Surrogate-model predictions

compound & symmetry & case & method & migration barrier [eV] \\
\hline
zirconium(III) nitride (ZrN) & Fm-3m & vacancy-assisted diffusion of substitutional Pt on Zr sites, rock-salt & ML-estimated r²SCAN & 3.7 \\
SiC & F-43m & Nb migration by the interstitial mechanism, 3C, charge +5 & ML-estimated r²SCAN & 3.21 \\
Y2O3 & Ia-3 & Hf migration by the interstitial mechanism, bixbyite, charge +2 & ML-r²SCAN & 2.01 \\
hafnium zirconate (HfZrO4) & Pc & migration of the Ca interstitial, ordered ferroelectric, +2 charge state & ML-predicted r²SCAN & 2.11 \\
hafnium(IV) oxide (HfO2) & Pca21 & migration of the Lu interstitial, polar orthorhombic, +3 charge state & ML-r²SCAN & 2.52 \\
zinc monoxide (ZnO) & P63mc & migration of the Pd interstitial, wurtzite, +2 charge state & ML-estimated r²SCAN & 0.98 \\
zinc telluride (ZnTe) & F-43m & migration of the W interstitial, zinc-blende, +4 charge state & ML-estimated r²SCAN & 1.46 \\
WSe2 & P63/mmc & Si migration by the interstitial mechanism, bulk 2H, charge +2 & ML-estimated r²SCAN & 1.2 \\
cobalt metal (Co) & P63/mmc & vacancy-assisted diffusion of substitutional Si on Co sites, hcp & ML-r²SCAN & 0.78 \\
lanthanum aluminium oxide (LaAlO3) & R-3c & migration of the vanadium interstitial, rhombohedral, +5 charge state & ML-predicted r²SCAN & 2.72 \\
aluminum(III) oxide (Al2O3) & R-3c & vacancy-assisted diffusion of substitutional Te on O sites, corundum, +2 charge state & surrogate r²SCAN & 3.25 \\
yttrium oxide fluoride (YOF) & R-3m & migration of the Te interstitial, rhombohedral, neutral & ML-predicted HSE & 1.32 \\
carbon (C) & Fd-3m & vacancy-assisted diffusion of substitutional Bi on C sites, diamond-cubic, +1 charge state & estimated HSE & 11.38 \\
InGaAs2 & P-4m2 & vacancy-assisted diffusion of substitutional F on As sites, ordered zinc-blende, +3 charge state & ML-HSE & 2.27 \\
InP & F-43m & Au migration by the interstitial mechanism, zinc-blende, charge +1 & ML-predicted r²SCAN & 0.7 \\
zirconium(IV) silicate (ZrSiO4) & I41/amd & migration of the Sn interstitial, zircon-type, neutral & ML-estimated r²SCAN & 0.49 \\
gallium sesquioxide (Ga2O3) & C2/m & migration of the Cd interstitial, β-phase, +2 charge state & estimated r²SCAN & 0.6 \\
TiO2 & P42/mnm & Ru migration by the interstitial mechanism, rutile, charge 0 & surrogate r²SCAN & 1.3 \\
cadmium(II) telluride (CdTe) & F-43m & migration of the La interstitial, zinc-blende, +1 charge state & estimated HSE & 1.05 \\
silicon(IV) oxide (SiO2) & P3221 & migration of the Br interstitial, α-quartz, -1 charge state & ML-estimated r²SCAN & 0.24 \\
Ta & Im-3m & Cl migration by the vacancy mechanism, bcc, on Ta's site, paired with a vacancy of Ta & ML-r²SCAN & 1.14 \\
diindium trioxide (In2O3) & Ia-3 & vacancy-assisted diffusion of substitutional Fe on In sites, bixbyite, -4 charge state & surrogate HSE & 1.82 \\
aluminium nitride (AlN) & P63mc & migration of the Ar interstitial, wurtzite, neutral & ML-r²SCAN & 1.14 \\
gallium mononitride (GaN) & P63mc & migration of the Mn interstitial, wurtzite, neutral & surrogate HSE & 0.84 \\